Surrogate-model predictions

## cubic Co2FeSi(110) with a cubic NdPt2(110) overlayer
ML-estimated r²SCAN+rVV10 results
work of separation per unit area: 3.3 J/m2

## rhombohedral AgScO2(0001) with an orthorhombic Cu2GeTe3(121) overlayer
ML-estimated r²SCAN+rVV10 results
remark: this method failed a lab check: work of separation
work of separation per unit area: 1.24 J/m2

## tetragonal LaCuOS(001) with a tetragonal Pt3Ge(101) overlayer
ML-estimated r²SCAN+rVV10 results
remark: this method failed a lab check: work of separation
work of separation per unit area: 1.95 J/m2

## monoclinic Pb2O3(100) with a cubic La2O3(110) overlayer
ML-estimated r²SCAN+rVV10 results
work of separation per unit area: 1.46 J/m2

## trigonal Ta2N(0001) with a cubic Mo(110) overlayer
ML-estimated r²SCAN+rVV10 results
work of separation per unit area: 6.23 J/m2

## cubic KHgF3(100) with a tetragonal TaP(103) overlayer
ML-estimated r²SCAN+rVV10 results
remark: this method failed a lab check: work of separation
work of separation per unit area: 2.01 J/m2

## Tl(0001) on YF3(001) (β-YF3 structure)
ML-estimated r²SCAN+rVV10 results
remark: this method failed a lab check: a work of adhesion's change between two substrates
interface separation energy: 0.42 J/m2

## orthorhombic MgNb2O6(100) with a cubic Mo(110) overlayer
ML-estimated r²SCAN+rVV10 results
remark: this method failed a lab check: work of separation
work of separation per unit area: 1.14 J/m2

## cubic LaRu2(100) with a cubic NbIr3(100) overlayer
ML-estimated r²SCAN+rVV10 results
work of separation per unit area: 4.65 J/m2

## hexagonal Li3N(10-10) with a monoclinic HfTe3(001) overlayer
ML-estimated r²SCAN+rVV10 results
remark: this method failed a lab check: work of separation
work of separation per unit area: 0.76 J/m2

## Fd-3m ZrMo2(110) on Cmc21 Rb2S3(100)
ML-estimated r²SCAN+rVV10 results
remark: this method failed a lab check: work of separation
work of separation per unit area: 3.52 J/m2

## orthorhombic SrHfO3(010) with a cubic PdCu3(100) overlayer
ML-estimated r²SCAN+rVV10 results
remark: this method failed a lab check: work of separation
work of separation per unit area: 1.46 J/m2